Estimated by a model fitted to DFT

With surrogate r2SCAN+rVV10, we obtain for Cmcm NiB(110) on Fm-3m Co2FeAl(100) a work of separation W_sep of 4.2 J m⁻².
With surrogate r2SCAN+rVV10, we obtain for P213 CoSi(100) on P42/mnm CoGa3(100) a work of separation W_sep of 2.8 J m⁻².
Calculations on CaZn2As2(0001) with a RbBr(100) overlayer with surrogate r2SCAN+rVV10 yield a work of separation W_sep of 0.36 J m⁻².
With surrogate r2SCAN+rVV10, we obtain for Ra(110) with a CoSi2(111) overlayer a work of separation W_sep of 1.69 J m⁻².
With surrogate r2SCAN+rVV10, we obtain for Pb(111)/O-terminated PdCoO2(0001) (remark: this method has passed no lab check, and failed one on pairs that react) a work of separation W_sep of 2.47 J m⁻².
Calculations on Sb(0001) on LiGaO2(100) (β-NaFeO2 structure) with surrogate r2SCAN+rVV10 (remark: this method failed a lab check: a work of adhesion's change between two substrates) yield a work of separation W_sep of 0.73 J m⁻².
With surrogate r2SCAN+rVV10, we obtain for TaNi2(110) with a Ti3SiC2(0001) overlayer a work of separation W_sep of 4.56 J m⁻².
With surrogate r2SCAN+rVV10, we obtain for Pt(111) with a VP(10-10) overlayer a work of separation W_sep of 3.71 J m⁻².
With surrogate r2SCAN+rVV10, we obtain for WSi2(101) with a Ni3Ge(111) overlayer a work of separation W_sep of 3.76 J m⁻².
With surrogate r2SCAN+rVV10, we obtain for HfH2(101) with an Al(100) overlayer a work of separation W_sep of 2.21 J m⁻².
Calculations on SrGeTeO6(0001) with a hexagonal Co(10-11) overlayer with surrogate r2SCAN+rVV10 (remark: this method failed a lab check: work of separation) yield a work of separation W_sep of 0.45 J m⁻².
Calculations on Ho2O3(110) with a Ru2Si(010) overlayer with surrogate r2SCAN+rVV10 (remark: this method failed a lab check: work of separation) yield a work of separation W_sep of 1.62 J m⁻².
With surrogate r2SCAN+rVV10, we obtain for Nb5N6(0001) with a TmTl(111) overlayer a work of separation W_sep of 3.03 J m⁻².
Calculations on Sm(0001) with a Sr3SnO(100) overlayer with surrogate r2SCAN+rVV10 yield a work of separation W_sep of 1.49 J m⁻².
With surrogate r2SCAN+rVV10, we obtain for P41212 Ti5Si4(100) on P63/mmc Zr3Al3C5(0001) a work of separation W_sep of 2.75 J m⁻².
Calculations on BaMgF4(010) with a Sr3GeO(100) overlayer with surrogate r2SCAN+rVV10 yield a work of separation W_sep of 0.7 J m⁻².
Calculations on GdTaO4(001) with a ThNi2(10-11) overlayer with surrogate r2SCAN+rVV10 (remark: this method failed a lab check: work of separation) yield a work of separation W_sep of 1.58 J m⁻².
With surrogate r2SCAN+rVV10, we obtain for I4/mcm Co2B(110) on P212121 BaGeO3(001) (remark: this method failed a lab check: work of separation) a work of separation W_sep of 1.06 J m⁻².
With surrogate r2SCAN+rVV10, we obtain for SrS(100) with a ZnSe(110) overlayer a work of separation W_sep of 0.34 J m⁻².
With surrogate r2SCAN+rVV10, we obtain for Al(001)/Mo2N(101) (remark: this method has passed no lab check, and failed one on pairs that react) a work of separation W_sep of 3.18 J m⁻².
With surrogate r2SCAN+rVV10, we obtain for Fe(110) on Y-ended YB2(0001) (aluminium diboride structure) (remark: this method has passed no lab check, and failed one on pairs that react) a work of separation W_sep of 3.24 J m⁻².
Calculations on R-3m KTbS2(10-14) on Fm-3m Mg2Si(111) with surrogate r2SCAN+rVV10 yield a work of separation W_sep of 0.81 J m⁻².
Calculations on NiTiO3(0001) with a V2C(010) overlayer with surrogate r2SCAN+rVV10 (remark: this method failed a lab check: work of separation) yield a work of separation W_sep of 2.46 J m⁻².
Calculations on Nb4AlC3(0001) with a Cr3C(011) overlayer with surrogate r2SCAN+rVV10 yield a work of separation W_sep of 4.95 J m⁻².
With surrogate r2SCAN+rVV10, we obtain for Ce(111) on PdSi(111) (MnP structure) (remark: this method has passed no lab check, and failed one on pairs that react) a work of separation W_sep of 2.95 J m⁻².
Calculations on Zn(0001) with a CrSb(0001) overlayer with surrogate r2SCAN+rVV10 yield a work of separation W_sep of 1.57 J m⁻².
With surrogate r2SCAN+rVV10, we obtain for cubic GaN(111)A with an InSiTe3(0001) overlayer a work of separation W_sep of 1.27 J m⁻².
With surrogate r2SCAN+rVV10, we obtain for Te2SO7(010) with a Nb3B4(001) overlayer (remark: this method failed a lab check: work of separation) a work of separation W_sep of 1 J m⁻².
With surrogate r2SCAN+rVV10, we obtain for BeAl2O4(100) with a ZnV2O6(001) overlayer a work of separation W_sep of 2.34 J m⁻².
Calculations on F-43m GaN(110) on Pnma LaCrO3(100) with surrogate r2SCAN+rVV10 yield a work of separation W_sep of 2.65 J m⁻².
With surrogate r2SCAN+rVV10, we obtain for I4/mmm Pt2Si(101) on P63/mmc MoS2(0001) (remark: this method failed a lab check: work of separation) a work of separation W_sep of 0.73 J m⁻².
Calculations on ZnSnF6(01-12) with a Cu3Au(110) overlayer with surrogate r2SCAN+rVV10 (remark: this method failed a lab check: work of separation) yield a work of separation W_sep of 0.62 J m⁻².